Mo(110)/monolayer arsenene junction
functional: ML-r²SCAN+rVV10 with HSE06 band edges
remark: this method failed a lab check
Schottky barrier height for electrons: 0.8 eV

Th3P4 (trithorium tetraphosphide) (No. 220), vacant P site, Δμ at the growth limit of lowest defect ΔH_f
functional: ML-r²SCAN with HSE06 band edges
remark: further charges may be stable
formation energy for E_F in the middle of the band gap: 0.0 eV

Mn3FeNiSi5 (No. 19), neutral vacant Fe site, Fe-rich limit
functional: ML-r²SCAN
defect formation energy: 1.8 eV

amorphous B0.83Te0.17O1.585
functional: ML-r²SCAN+rVV10
remark: a learned potential made the glass
energy of formation ΔE_f: -2.2 eV atom⁻¹